Task: estimate the ML-r2SCAN+rVV10 result for BaSr2CaSb2O (space group I4mm).
Answer: ⟨ωph⟩ 135 cm^-1

Task: estimate the ML-r2SCAN+rVV10 result for Cs2NaBr3 (space group Pnma).
Answer: ⟨ωph⟩ 82 cm^-1